# Approximate values from a learned model for possibly hypothetical materials (not first-principles results)

We ran ML-r2SCAN+rVV10 on Ac3Cu3Bi3As7 [P21/m] and found that its bare plasma frequency ωpl is 1.85 eV.